{"compound": "CuGaCOCl4", "space_group": "P-1, no. 2", "method": "ML-r2SCAN+rVV10", "hole mass [m_e]": 24.3}
{"compound": "Zr8FeRh3", "space_group": "C222, no. 21", "system": "(Zr_Rh + Rh_Zr) defect complex, charge: 0", "method": "ML-r²SCAN", "energy to exchange two nearby atoms [eV]": 1.31}
{"compound": "Ir(001) on NaCl(001) (rock salt structure)", "method": "ML-r2SCAN+rVV10 with HSE06 band edges", "electron barrier [eV]": 3.17}
{"compound": "amorphous Ni53N35La12", "method": "ML-r²SCAN", "remark": "a learned potential made the glass; the modulus is about 15% above a fully relaxed glass's", "Young's modulus [GPa]": 90}
{"compound": "GeAs2O7", "space_group": "P63mc, no. 186", "system": "F-on-O substitution", "method": "ML-r2SCAN with HSE06 band edges", "remark": "further charges may be stable", "transition level above valence band (+1/0) [eV]": 3.29}
{"compound": "junction between LaSc0.25In0.75O3 and BaSnO3, pseudomorphic on Ba0.5Pb0.5Hf0.25Sn0.75O3(001)", "method": "an ML model of a dielectric-dependent hybrid + SOC", "remark": "this method failed a lab check", "electron barrier from the first layer into the second [eV]": -2.96}
{"compound": "In3GaGeSiAs4", "space_group": "Cm, no. 8", "method": "ML-DD-r2SCANH with spin-orbit coupling", "estimated band gap [eV]": 0.74}
{"compound": "Sc2Ga2Ni13Sb3", "space_group": "R32, no. 155", "method": "ML-r²SCAN", "bulk modulus [GPa]": 155}
{"compound": "Fr2CaH2(100) surface", "space_group": "Cmce, no. 64", "method": "ML-r2SCAN+rVV10", "surface energy [J/m2]": 0.16}
{"compound": "Ir2VO7", "space_group": "P-1, no. 2", "method": "ML-r²SCAN", "shear modulus [GPa]": 83}
{"compound": "SnV4S8", "space_group": "P63/mmc, no. 194", "method": "ML-r²SCAN", "estimated band gap [eV]": 0.00}
{"compound": "GeOSe(11-1) surface", "space_group": "P21/c, no. 14", "system": "from the bulk band edges", "method": "ML-r2SCAN+rVV10", "ionization potential [eV]": 6.62}
{"compound": "Li2SiGeAs2Se2", "space_group": "P312, no. 149", "method": "ML-HSE", "estimated band gap [eV]": 1.54}
{"compound": "Y5Co2Si", "space_group": "I4/mcm", "system": "(101) surface", "method": "ML-r²SCAN", "adsorption energy of O by r2SCAN [eV]": -3.49}
{"compound": "Fm-3m Ca(100) on P21/c TaON(100)", "method": "ML-r2SCAN+rVV10 with HSE06 band edges", "remark": "this method failed a lab check", "electron barrier [eV]": 0.39}
{"compound": "glassy (In2O3)0.439(HfO2)0.345(ZnO)0.216", "method": "ML-r2SCAN+rVV10", "remark": "a learned potential made the glass", "density [g/cm³]": 7.42}
{"compound": "indium metal", "space_group": "P63/mmc, no. 194", "system": "dilute-limit Zn incorporation", "method": "ML-r²SCAN", "heat of solution from its element [eV]": 0.42}
{"compound": "In0.875Ga0.125As/Zn0.875Cd0.125S0.5Te0.5 on In0.875Al0.125As(001)", "method": "ML-HSE06 + SOC", "remark": "this method failed a lab check", "hole barrier from the first layer into the second [eV]": 0.33}
{"compound": "monolayer WS2 on Mg(0001)", "method": "ML-r2SCAN+rVV10 with HSE06 band edges", "remark": "this method failed a lab check", "electron barrier [eV]": 0.45}
{"compound": "Na4Zr3Br2O7", "space_group": "I4/mmm", "method": "ML-r2SCAN+rVV10", "formation energy [eV/atom]": -2.86}
{"compound": "Ga3PO7(11-20)/BaSnO3(110) heterojunction, coincidence cell 2", "method": "ML-r2SCAN+rVV10 with HSE06 band edges", "valence offset (film less substrate) [eV]": -0.70}
{"compound": "Mn solute in Ti at 850 K", "method": "ML-r²SCAN", "free energy of segregation to grain boundaries [eV]": -0.17}
{"compound": "In4PbS7", "space_group": "Pmn21, no. 31", "method": "ML-r²SCAN", "bulk modulus [GPa]": 17.4}
{"compound": "CuFe5B2(103) surface", "space_group": "Immm, no. 71", "method": "ML-RPBE", "adsorption energy of OH by RPBE [eV]": -0.56}